Machine-learning estimates, not calculations

compound, method, remark, work of separation W_sep [J m-2]
tetragonal SrMoO4(101) grown on cubic Li2S(111), ML-r2SCAN+rVV10, -, 0.68
cubic SrTe(100) grown on rock-salt KF(100), ML-r2SCAN+rVV10, -, 0.33
bcc V(100) grown on hexagonal AlN(10-10), ML-r2SCAN+rVV10, this method failed a lab check: work of separation, 2.84
cubic BeS(110) grown on hexagonal AlN(11-20), ML-r2SCAN+rVV10, -, 0.83
hexagonal Zr(0001) grown on orthorhombic LaYO3(100), ML-r2SCAN+rVV10, this method failed a lab check: work of separation, 2.02
MoB(112) with a CoAl(110) overlayer, ML-r2SCAN+rVV10, "this method has passed no lab check, and failed one on pairs that react", 3.98
cubic LaSe(100) grown on orthorhombic IrGe(101), ML-r2SCAN+rVV10, -, 2.31
rhombohedral PdCoO2(0001) grown on cubic Laves phase ZrW2(111), ML-r2SCAN+rVV10, -, 6.28
cubic SrTl(111) grown on hexagonal AuSn(0001), ML-r2SCAN+rVV10, -, 2.24
fcc Cu(100) grown on hexagonal YB2(10-10), ML-r2SCAN+rVV10, -, 4.02
cubic CoSi(100) grown on trigonal HfS2(0001), ML-r2SCAN+rVV10, this method failed a lab check: work of separation, 0.85
orthorhombic SrSn(010) grown on trigonal V6C5(0001), ML-r2SCAN+rVV10, -, 1.85
rhombohedral BiAlO3(11-20) grown on cubic Si(110), ML-r2SCAN+rVV10, -, 2.6
YF3(010) with a CoAl(110) overlayer, ML-r2SCAN+rVV10, this method failed a lab check: a work of adhesion's change between two substrates, 0.31
tetragonal WSi2(001) grown on orthorhombic Fe3Al2Si4(001), ML-r2SCAN+rVV10, -, 3.9
P63/mmc Cd(10-11) on Fm-3m LiI(100), ML-r2SCAN+rVV10, this method failed a lab check: work of separation, 0.31
GaN(11−20) with a Ru(0001) overlayer, ML-r2SCAN+rVV10, this method failed its lab check, 2.53
fcc Rh(110) grown on cubic PtSn2(110), ML-r2SCAN+rVV10, -, 3.35
tetragonal LaCuOSe(100) grown on hexagonal BeO(10-10), ML-r2SCAN+rVV10, -, 0.98
fcc Cu(111) grown on PbFCl-type NdOCl(001), ML-r2SCAN+rVV10, this method failed a lab check: work of separation, 0.39
tetragonal Hf2Ge(211) grown on cubic NiMnSb(111), ML-r2SCAN+rVV10, -, 3.1
tetragonal InBi(102) grown on cubic ZrIr3(111), ML-r2SCAN+rVV10, -, 2.47
L12 ThRh3(111) grown on cubic NdB6(111), ML-r2SCAN+rVV10, -, 3.83
P6/mmm NbB2(11-20) on Cmcm Ta3N5(110), ML-r2SCAN+rVV10, this method failed a lab check: work of separation, 2.64